{"compound": "amorphous 37.9Al2O3–46.9TiO2–15.2SiO2 (mol%)", "method": "ML-r2SCAN+rVV10", "remark": "a learned potential made the glass", "modulus of elasticity [GPa]": 133}
{"compound": "amorphous 96.9GeO2-3.1La2O3 (mol%)", "method": "ML-r2SCAN+rVV10", "remark": "a learned potential made the glass", "modulus of elasticity [GPa]": 48.1}
{"compound": "a-Hf33Sb11Se37As19", "method": "ML-r2SCAN+rVV10", "remark": "a learned potential made the glass", "modulus of elasticity [GPa]": 55}
{"compound": "amorphous 81.7TeO2–18.3Ta2O5 (mol%)", "method": "ML-r2SCAN+rVV10", "remark": "a learned potential made the glass", "modulus of elasticity [GPa]": 58}
{"compound": "a-As34Si10Se56", "method": "ML-r2SCAN+rVV10", "remark": "a learned potential made the glass", "modulus of elasticity [GPa]": 14.2}
{"compound": "amorphous 62Al2O3–34.7MgO–3.3K2O (mol%)", "method": "ML-r2SCAN+rVV10", "remark": "a learned potential made the glass", "modulus of elasticity [GPa]": 133}
{"compound": "amorphous Ga37Se47Te16", "method": "ML-r2SCAN+rVV10", "remark": "a learned potential made the glass", "modulus of elasticity [GPa]": 32.0}
{"compound": "Mo62B21Nb10Fe7 amorphous alloy", "method": "ML-r2SCAN", "remark": "a learned potential made the glass; the modulus is about 15% above a fully relaxed glass's", "modulus of elasticity [GPa]": 200}
{"compound": "amorphous 63.6SnO2–15.6Ta2O5–20.8MgO (mol%)", "method": "ML-r2SCAN+rVV10", "remark": "a learned potential made the glass", "modulus of elasticity [GPa]": 119}
{"compound": "amorphous Sb55Zn35Ga10 oxide", "method": "ML-r2SCAN+rVV10", "remark": "a learned potential made the glass", "modulus of elasticity [GPa]": 97}
{"compound": "amorphous Si70Hf23Na7 oxide", "method": "ML-r2SCAN+rVV10", "remark": "a learned potential made the glass", "modulus of elasticity [GPa]": 70}
{"compound": "amorphous 35.9Ga2O3–35.2SnO2–23.9ZnO–4.9Al2O3 (mol%)", "method": "ML-r2SCAN+rVV10", "remark": "a learned potential made the glass", "modulus of elasticity [GPa]": 121}
{"compound": "amorphous Ti59Zr31N10 oxide", "method": "ML-r2SCAN+rVV10", "remark": "a learned potential made the glass", "modulus of elasticity [GPa]": 123}
{"compound": "amorphous Si22Sb8S60Te10", "method": "ML-r2SCAN+rVV10", "remark": "a learned potential made the glass", "modulus of elasticity [GPa]": 13.3}
{"compound": "amorphous Sb30Zr18Sn11S41", "method": "ML-r2SCAN+rVV10", "remark": "a learned potential made the glass", "modulus of elasticity [GPa]": 37.8}
{"compound": "a-N63Si21B10H6 (1.827 g/cc)", "method": "ML-r2SCAN+rVV10", "remark": "a learned potential made the glass", "modulus of elasticity [GPa]": 134}
{"compound": "amorphous 37.3Ta2O5–50.7TiO2–11.9Ga2O3 (mol%)", "method": "ML-r2SCAN+rVV10", "remark": "a learned potential made the glass", "modulus of elasticity [GPa]": 97}
{"compound": "amorphous 34.2La2O3–65.8HfO2 (mol%)", "method": "ML-r2SCAN+rVV10", "remark": "a learned potential made the glass", "modulus of elasticity [GPa]": 103}
{"compound": "amorphous 51.9SiO2–22.1SnO2–10.5In2O3–15.5WO3 (mol%)", "method": "ML-r2SCAN+rVV10", "remark": "a learned potential made the glass", "modulus of elasticity [GPa]": 69}
{"compound": "amorphous 58Na2O–42Al2O3 (mol%)", "method": "ML-r2SCAN+rVV10", "remark": "a learned potential made the glass", "modulus of elasticity [GPa]": 64}
{"compound": "a-Si92N8 (2.260 g/cc)", "method": "ML-r2SCAN+rVV10", "remark": "a learned potential made the glass", "modulus of elasticity [GPa]": 117}
{"compound": "amorphous 65.2Ga2O3–26.1ZrO2–8.7B2O3 (mol%)", "method": "ML-r2SCAN+rVV10", "remark": "a learned potential made the glass", "modulus of elasticity [GPa]": 112}
{"compound": "amorphous Co47Fe22B24Ta7", "method": "ML-r2SCAN", "remark": "a learned potential made the glass; the modulus is about 15% above a fully relaxed glass's", "modulus of elasticity [GPa]": 194}
{"compound": "amorphous Sn69Al20Si11 oxide", "method": "ML-r2SCAN+rVV10", "remark": "a learned potential made the glass", "modulus of elasticity [GPa]": 127}